Crystal, Space group, System, Theory, IP [eV]
LuS2, P21/c, (112) surface, ML-r2SCAN+rVV10, 5.07
ZnIn2S4(101) surface, No. 111, -, ML-r²SCAN, 6.48
MgCa8Cd7O16(111) surface, No. 12, -, ML-r²SCAN, 4.52
Ag3TiCl6(10-10) surface, No. 163, -, ML-r²SCAN, 5.57
ZnBe2(VO4)2(20-1) surface, No. 14, -, ML-r²SCAN, 7.97
BeSiAs2(110) surface, No. 122, -, ML-r2SCAN+rVV10, 5.47
K2YReO6(100) surface, No. 225, -, ML-r²SCAN, 4.28
Rb3LiHf11Te24(1-10) surface, No. 2, -, ML-r2SCAN+rVV10, 4.47